Estimated by a model fitted to DFT

Ir₃Ge₇ (100)/LaRh (010) stack; estimated r2SCAN+rVV10; separation work 2.31 J/m²